Machine-learning estimates, not calculations

Calculations on a Ca–Mn defect pair (Ca_Al–Mn_Al) in wurtzite AlN with ML-estimated HSE06 hybrid DFT (remark: shallow levels aren't counted) yield a charge-state transition level (-1/0) under the CBM of 3.74 eV.

With surrogate HSE06 hybrid DFT, we obtain for a Ga–Li defect pair (Ga_O–Li_i) in alpha-Al2O3 (remark: shallow levels aren't counted) a charge-state transition level (+1/+2) under the CBM of 4.94 eV.

Calculations on Si-site F neighboring a vanadium interstitial defect in 4H-SiC (P6_3mc, #186) with ML-HSE06 hybrid DFT (remark: shallow levels aren't counted) yield a charge-state transition level (+2/+3) under the CBM of 2.84 eV.

With estimated HSE06 hybrid DFT, we obtain for a Ti–Cu defect pair (Ti_La–Cu_i) in hexagonal La2O3 (P-3m1, #164) (remark: shallow levels aren't counted) a donor ionization energy (0/+1) of 1.14 eV.

With estimated HSE06 hybrid DFT, we obtain for a C–Cl defect pair (C_N–Cl_N) in sinoite (Si2N2O) (remark: shallow levels aren't counted) a charge-state transition level (-3/-1) under the CBM of 0.31 eV.

Calculations on a Be–P defect pair (Be_In–P_In) in bixbyite In2O3 with estimated HSE06 hybrid DFT (remark: shallow levels aren't counted) yield a charge-state transition level (+2/+3) under the CBM of 1.98 eV.

With estimated HSE06 hybrid DFT, we obtain for a B–Nb defect pair (B_Hf–Nb_Hf) in monoclinic HfO2 (P2_1/c, #14) (remark: shallow levels aren't counted) a charge-state transition level (-1/0) under the CBM of 1.56 eV.

With ML-predicted HSE06 hybrid DFT, we obtain for a Ba–Si defect pair (Ba_Hf–Si_Hf) in monoclinic HfZrO4 (Pc, #7) (an ordered alloy) (remark: shallow levels aren't counted) a charge-state transition level (-2/0) under the CBM of 3.72 eV.

With ML-estimated HSE06 hybrid DFT, we obtain for a Nb–N defect pair (Nb_Zr–N_i) in baddeleyite (ZrO2) (remark: shallow levels aren't counted) a charge-state transition level (+3/+4) under the CBM of 4.01 eV.

With surrogate HSE06 hybrid DFT, we obtain for a Na–Sc defect pair (Na_Sn–Sc_Sn) in tetragonal SnO (remark: shallow levels aren't counted) a charge-state transition level (-2/0) under the CBM of 0.07 eV.

With ML-HSE06 hybrid DFT, we obtain for C on B's site next to Si on B's site in h-BN (P63/mmc) (remark: shallow levels aren't counted) a charge-state transition level (-1/0) under the CBM of 0.76 eV.

With ML-predicted HSE06 hybrid DFT, we obtain for a Ba–Ni defect pair (Ba_Ga–Ni_i) in wurtzite GaN (remark: shallow levels aren't counted) a charge-state transition level (+1/+2) under the CBM of 2.95 eV.